These calculated values have been blurred a little, so none is exact.

In this work, the hole barrier from La2O3 into InSe for La2O3(0001) [P-3m1] on InSe(0001) [R3m] at the approximate r2SCAN+rVV10 with HSE06 band edges level is -0.1 eV.
Here the Em along [0 1 0] for Br migration by the interstitial mechanism in Al2O3 (C2/m, θ-phase, charge -1) (remark: In r2SCAN a form with the displaced host atom further from the guest, or the host further rearranged, lies up to 0.5 eV below the lowest compact form) is given by approximate r2SCAN as about 1.66 eV.
Property: diffusion activation energy Q; system: diffusion of Nb-site Pt via Nb vacancies in Nb; approximate r2SCAN value: about 3.89 eV.
The value we adopt for the approximate r2SCAN with hybrid band edges conduction band offset (Tm0.9Ba0.1O1.45 relative to 4H-SiC) of amorphous Tm0.9Ba0.1O1.45 on 4H-SiC (remark: a learned potential made the glass; this method failed a lab check: barrier for electrons; 4f levels left out) is about -0.1 eV.
